At the ML-r2SCAN shifted to the HSE06 gap level, SrPdIrO6 (space group P-31c) shows an energy at which direct absorption first reaches 1 per micrometre of 1.93 eV.

At the ML-r2SCAN+rVV10 shifted to the HSE06 gap level, hexagonal Sr$_2$BiScO$_6$ (space group P6$_3$) shows an energy at which direct absorption first reaches 1 per micrometre of 3.89 eV.

According to ML-r2SCAN+rVV10 shifted to the HSE06 gap, monoclinic Ba$_2$Si$_2$Se$_5$ (space group P2$_1$/c) has an energy at which direct absorption first reaches 1 per micrometre of 3.21 eV.

According to ML-r2SCAN shifted to the HSE06 gap, CaSnGeO5 (space group C2/c) has an energy at which direct absorption first reaches 1 per micrometre of 4.91 eV.

According to ML-r2SCAN+U shifted to the HSE06 gap, monoclinic Y$_3$Tl$_2$V$_2$Si$_3$O$_{15}$ (space group C2/c) has an energy at which direct absorption first reaches 1 per micrometre of 2.39 eV.

At the ML-r2SCAN shifted to the HSE06 gap level, Mn2Zn3Hg3S8 (space group Pmc21) shows an energy at which direct absorption first reaches 1 per micrometre of 1.84 eV.

At the ML-r2SCAN+rVV10 shifted to the HSE06 gap level, monoclinic Cd$_3$(Sr$_4$O$_4$)$_2$(OCa)$_2$ (space group C2/m) shows an energy at which direct absorption first reaches 1 per micrometre of 1.55 eV.

At the ML-r2SCAN shifted to the HSE06 gap level, hexagonal RbBH$_4$ (space group P6$_3$mc) shows an energy at which direct absorption first reaches 1 per micrometre of 7.74 eV.

According to ML-r2SCAN+rVV10 shifted to the HSE06 gap, tetragonal K$_2$PtF$_4$ (space group P4/mmm) has an energy at which direct absorption first reaches 1 per micrometre of 6.05 eV.

At the ML-r2SCAN+rVV10 shifted to the HSE06 gap level, Cl4H10CaNb8O6 (space group P-1) shows an energy at which direct absorption first reaches 1 per micrometre of 1.55 eV.

According to ML-r2SCAN+rVV10 shifted to the HSE06 gap, monoclinic Zn$_2$Sn$_2$AsN$_3$ (space group C2) has an energy at which direct absorption first reaches 1 per micrometre of 0.89 eV.

At the ML-r2SCAN shifted to the HSE06 gap level, Y2Mg3CdGa6S16 (space group P21/c) shows an energy at which direct absorption first reaches 1 per micrometre of 3.50 eV.